# Estimates from a network trained on simulations for known or invented materials (not simulated directly)

According to ML-r2SCAN with HSE06 band edges, PtSn2 on Ga2AsSb(001) (remark: this method failed a lab check) has an electron Schottky barrier of 0.2 eV.
At the ML-r2SCAN+rVV10 with HSE06 band edges level, an orthorhombic SrSi<sub>6</sub>N<sub>8</sub>(100)/hexagonal MoTe<sub>2</sub>(0001) junction shows a valence-band edge of SrSi<sub>6</sub>N<sub>8</sub> above that of MoTe<sub>2</sub> of -1.9 eV.
According to ML-r2SCAN meta-GGA, WTi2S6 (P-3m1) has a shear modulus of 25 GPa.
According to ML-r2SCAN+rVV10, the hexagonal K<sub>3</sub>Sb(0001)/hexagonal PdTe(10-10) interface, fit 2 (remark: this method failed a lab check) has a separation work of 0.8 J m⁻².
According to ML-r2SCAN meta-GGA, GdCuTeS (P2<sub>1</sub>/c, No. 14) has a shear modulus of 34 GPa.
According to ML-r2SCAN meta-GGA, the (10-1) surface of La-Yb-Ru compound La<sub>2</sub>Yb<sub>3</sub>Ru<sub>2</sub> (C2/c, No. 15) has a work function of 2.6 eV.
According to ML-r2SCAN+rVV10, C14H21NO (P21) has a conduction-band effective mass of 6 mₑ.
At the ML-r2SCAN+rVV10 level, the hexagonal Ru(10-10)/trigonal Ta<sub>2</sub>C(10-10) interface, fit 2 (remark: this method failed a lab check) shows a separation work of 5.7 J m⁻².
At the ML-r2SCAN+rVV10 level, Sr2NCl (R-3m) shows an estimated band gap E<sub>g</sub> of 2.2 eV.
According to ML-r2SCAN+rVV10, a-B<sub>0.43</sub>Si<sub>0.32</sub>Li<sub>0.25</sub>O<sub>1.41</sub> (remark: a learned potential made the glass) has a density of 2.1 g/cm³.
According to ML-r2SCAN+rVV10, the (021) surface of La<sub>2</sub>WO<sub>6</sub> (lanthanum tungsten oxide) (P2<sub>1</sub>/c, No. 14) has a surface energy per unit area of 0.9 J m⁻².
At the ML-r2SCAN+rVV10 level, the hexagonal Hf<sub>3</sub>Al<sub>3</sub>C<sub>5</sub>(0001)/cubic GeTe(111) interface (remark: this method failed a lab check) shows a separation work of 1.8 J m⁻².
According to ML-r2SCAN+U, Ca<sub>3</sub>Mo<sub>2</sub>O<sub>7</sub> (calcium molybdenum oxide) (C2, No. 5) has a conduction-band effective mass of 5 mₑ.
According to ML-r2SCAN+rVV10, the (10-10) surface of Cd2PoSe (P-3m1) has a surface energy per unit area of 0.3 J m⁻².
At the ML-HSE06 + SOC level, the AlAs<sub>0.3125</sub>Sb<sub>0.6875</sub>/InP interface on a (001) InP substrate (remark: this method failed a lab check) shows a valence-band edge of AlAs<sub>0.3125</sub>Sb<sub>0.6875</sub> above that of InP of 0.7 eV.
According to ML-r2SCAN meta-GGA, a LaOs<sub>2</sub> contact to diamond(111) has an interface energy E<sub>int</sub> of 2.9 J m⁻².
According to ML-r2SCAN+rVV10 with HSE06 band edges, a substitutional Ru impurity at the Te site (Ru<sub>Te</sub>) in Zn<sub>2</sub>TeSe (Cm, No. 8) (remark: further charges may be stable) has a trap level E<sub>t</sub> − E<sub>v</sub> (−/0) of 0.8 eV.
At the ML-r2SCAN meta-GGA level, the (001) surface of Y<sub>2</sub>HoTl<sub>3</sub>Te<sub>12</sub> (yttrium holmium thallium telluride) (P4/nbm, No. 125) (remark: 4f levels left out) shows an E<sub>vac</sub> − E<sub>VBM</sub> of 3.9 eV.
According to ML-r2SCAN+rVV10, Ni(001) on top of HfC(001) (rock salt structure) (remark: this method failed a lab check) has an ideal work of separation (W<sub>sep</sub>) of 3.4 J m⁻².
At the ML-r2SCAN+rVV10 level, the Cu(100)/ML SnSe<sub>2</sub> contact shows an unrelaxed work of adhesion of 3.1 J m⁻².
According to ML-r2SCAN meta-GGA, CuGa<sub>3</sub>P<sub>4</sub> (copper gallium phosphide) (Pmm2, No. 25) has a bulk modulus of 89 GPa.
At the ML-r2SCAN meta-GGA level, the Sc-Mg-Ir compound Sc<sub>4</sub>MgIr (F-43m, No. 216) shows an E<sub>f</sub> of -0.5 eV atom⁻¹.
According to ML-r2SCAN meta-GGA, the (10-17) surface of Hf9Ti3Ge4C8 (R-3m) has a surface energy per unit area of 1.9 J m⁻².
According to ML-DD-RSH-CAM, antisite Te on the Be sublattice (Te<sub>Be</sub>) in Cd<sub>3</sub>BeTe<sub>4</sub> (cadmium beryllium telluride) (P-43m, No. 215) (remark: further charges may be stable) has a trap level E<sub>t</sub> − E<sub>v</sub> (0/+) of 0.6 eV.